orthorhombic CaNi2O8P2 [Pma2, No. 28], fluorine atom occupying an oxygen lattice site (FO); ML-r2SCAN with HSE06 band edges (remark: further charges may be stable); donor ionization energy (+/0) 1.8 eV
cubic strontium sulphide [Fm-3m, No. 225], phosphorus atom occupying a sulfur lattice site (PS); ML-DD-RSH-CAM (remark: further charges may be stable); donor ionization energy (+/0) 3.1 eV
monoclinic HfNpS6Sr2 [P21/c, No. 14], vanadium atom occupying a hafnium lattice site; ML-DD-RSH-CAM (remark: further charges may be stable); donor ionization energy (+/0) 2.0 eV
rhombohedral BCl2Mg2O3Rb [R32, No. 155], chlorine monovacancy (VCl); ML-r2SCAN with HSE06 band edges (remark: further charges may be stable); donor ionization energy (+/0) 1.7 eV